orthorhombic NdBO$_{3}$(011)/tetragonal CdSnAs$_{2}$(100) heterostructure, lattice match 2; ML-r²SCAN+rVV10 with HSE06 band edges (remark: 4f levels left out); hole barrier from NdBO$_{3}$ into CdSnAs$_{2}$ -2.69 eV
hexagonal BeO(11-20)/cubic RbBr(100) heterostructure; ML-r²SCAN+rVV10 with HSE06 band edges; hole barrier from BeO into RbBr -1.37 eV
Fm-3m MgS(100) on Ibam Ba2ZnAs2(010); ML-r²SCAN+rVV10 with HSE06 band edges; hole barrier from MgS into Ba$_{2}$ZnAs$_{2}$ -1.99 eV
orthorhombic AlInN$_{2}$(100) [wurtzite (11-20)]/orthorhombic InGaN$_{2}$(110) [wurtzite (10-10)] heterostructure; ML-r²SCAN+rVV10 with HSE06 band edges; hole barrier from AlInN$_{2}$ into InGaN$_{2}$ -0.04 eV
cubic KCl(110)/orthorhombic Cu$_{2}$CdSiS$_{4}$(010) heterostructure; ML-r²SCAN+rVV10 with HSE06 band edges; hole barrier from KCl into Cu$_{2}$CdSiS$_{4}$ -2.40 eV
tetragonal PbTiO$_{3}$(100)/orthorhombic Ca$_{2}$Al$_{2}$O$_{5}$(010) heterostructure; ML-r²SCAN+rVV10 with HSE06 band edges; hole barrier from PbTiO$_{3}$ into Ca$_{2}$Al$_{2}$O$_{5}$ 0.44 eV
cubic La$_{2}$Hf$_{2}$O$_{7}$(110)/rhombohedral NaYS$_{2}$(10-14) heterostructure, lattice match 2; ML-r²SCAN+rVV10 with HSE06 band edges; hole barrier from La$_{2}$Hf$_{2}$O$_{7}$ into NaYS$_{2}$ -1.62 eV
cubic CdTe(110)/cubic BaSnO$_{3}$(100) heterostructure, lattice match 3; ML-r²SCAN+rVV10 with HSE06 band edges; hole barrier from CdTe into BaSnO$_{3}$ 2.24 eV
tetragonal SnO$_{2}$(100)/tetragonal ZnGeAs$_{2}$(101) heterostructure; ML-r²SCAN+rVV10 with HSE06 band edges; hole barrier from SnO$_{2}$ into ZnGeAs$_{2}$ -3.16 eV
SnSe(010) (Cmcm)/hexagonal MoTe$_{2}$(0001) heterostructure; ML-r²SCAN+rVV10 with HSE06 band edges; hole barrier from SnSe into MoTe$_{2}$ 0.70 eV
monoclinic ZrSe$_{3}$(101)/cubic RbI(100) heterostructure; ML-r²SCAN+rVV10 with HSE06 band edges; hole barrier from ZrSe$_{3}$ into RbI 0.98 eV
orthorhombic InSbS$_{3}$(001)/orthorhombic Sr$_{3}$Sn$_{2}$O$_{7}$(100) heterostructure; ML-r²SCAN+rVV10 with HSE06 band edges; hole barrier from InSbS$_{3}$ into Sr$_{3}$Sn$_{2}$O$_{7}$ 0.06 eV